The ML-estimated coefficient of linear thermal expansion of Mn₂O takes the value 14 10⁻⁶/K.

The ML-estimated coefficient of linear thermal expansion of SiFe2O5 (C2/c) takes the value 6.3 10⁻⁶/K.